Estimated by a model fitted to DFT

According to ML-estimated r2SCAN+rVV10, orthorhombic Y3Ge5(001) covered by hexagonal Tc(10-10) has an ideal work of separation of 3.3 J/m2.